Task: estimate the ML-r2SCAN + spin-orbit coupling result for triclinic Tl3Pb6Br5Cl10 (P-1, no. 2).
Answer: valence-band spin splitting 0.00 meV

Task: estimate the ML-r2SCAN meta-GGA result for orthorhombic SnTiO4 (P21212, no. 18).
Answer: ρ_calc 5.71 g/cc

Task: estimate the ML-r2SCAN meta-GGA result for cubic La3Lu5O12 (I-43m, no. 217).
Answer: electron DOS mass m_de 0.67 mₑ

Q: What does ML-r2SCAN+U give for monoclinic Li4Ni3Mn3W2O16 (Cm, no. 8)?
A: The first-moment Debye temperature is 739 K.

Q: What does ML-r2SCAN meta-GGA give for tetragonal Y21ThCr49Ni2W7 (P4/nmm, no. 129)?
A: The daylight transmission at 10 nm thickness is 19.7 %.

Q: What does ML-r2SCAN meta-GGA give for tetragonal S3Mn2Cu (P4/mmm, no. 123)?
A: The T_MF is 554 K.

Q: What does ML-r2SCAN meta-GGA give for orthorhombic Cr6InFe21Co4 (Pnnm, no. 58)?
A: The reflectivity for light of wavelength 650 nm is 59.2 %.

Task: estimate the ML-r2SCAN+rVV10 shifted to the HSE06 gap result for trigonal indium monosulfide (InS) (P3112, no. 151).
Answer: V-number 7.5